Crystal & Symmetry & Functional & Cohesive energy per atom [eV atom⁻¹] \\
\hline
Ca2 Pb3 S8 & #12 & ML-r²SCAN & 3.64 \\
Bi20 Ca2 Cu12 K1 O24 Se10 & #25 & ML-r²SCAN+rVV10 & 3.97 \\
La8NTe3O3 & R-3m & ML-r²SCAN+rVV10 & 5.84 \\
Ti3RuFe4Sn3Sb & P1 & ML-r²SCAN & 4.48 \\
LaFeO & Pnma & ML-r²SCAN & 5.55 \\
Mg2Zr4Ti3Se4O12 & P21 & ML-r²SCAN+rVV10 & 6.48 \\
Ta1 W14 Zr1 & #139 & ML-r²SCAN & 7.86 \\
La5O & C2/m & ML-r²SCAN & 4.70 \\
Be1 Cd2 Te3 & #14 & ML-r²SCAN+rVV10 & 2.77 \\
B2 Co1 Ta1 & #63 & ML-r²SCAN & 6.88 \\
B16 Rh3 Zr7 & #166 & ML-r²SCAN & 6.84 \\
Sc2As & P4/nmm & ML-r²SCAN & 4.74 \\